# A fitted model's guesses for possibly hypothetical materials (not calculations)

| compound | symmetry | functional | result |
|---|---|---|---|
| K6Ge3Te3As8 | Ibam | ML-HSE06 | ε<sub>∞</sub> 6.42 |
| Na6TaCr3Ag2Ge2S15 | P-1 | ML-r2SCAN and r2SCAN+rVV10 | ε<sub>∞</sub> 6.28 |
| orthorhombic Ga<sub>2</sub>Cd<sub>3</sub>As<sub>2</sub>Se<sub>2</sub>S | #44 | ML-r2SCAN | ε<sub>elec</sub> from r2SCAN 8.3 |
| monoclinic K<sub>2</sub>Ge<sub>2</sub>Se<sub>3</sub> | #12 | ML-r2SCAN | ε<sub>∞</sub> 6.14 |
| rhombohedral In<sub>2</sub>YN<sub>3</sub> | #160 | ML-r2SCAN | ε<sub>∞</sub> 7.54 |
| trigonal In<sub>4</sub>Tl<sub>24</sub>U<sub>3</sub>Te<sub>2</sub>Se<sub>26</sub> | #143 | ML-r2SCAN | ε<sub>elec</sub> from r2SCAN 9.2 |
| triclinic TiP<sub>7</sub>O<sub>12</sub> | #1 | ML-r2SCAN+U and HSE06 | ε<sub>∞</sub> 3.02 |
| Na4Cu6O5 | P31c | ML-r2SCAN+U and HSE06 | ε<sub>∞</sub> 3.86 |
| monoclinic Si<sub>2</sub>B<sub>11</sub>As | #8 | ML-HSE06 | ε<sub>∞</sub> 7.75 |
| monoclinic CaS<sub>3</sub> | #14 | ML-r2SCAN and r2SCAN+rVV10 | ε<sub>∞</sub> 5.83 |
| orthorhombic BeGeP<sub>2</sub> | #33 | ML-r2SCAN | ε<sub>elec</sub> from r2SCAN 9.7 |
| monoclinic Mg(C<sub>4</sub>H<sub>4</sub>N<sub>2</sub>)(SCN)<sub>2</sub> | #12 | ML-r2SCAN | ε<sub>elec</sub> from r2SCAN 2.91 |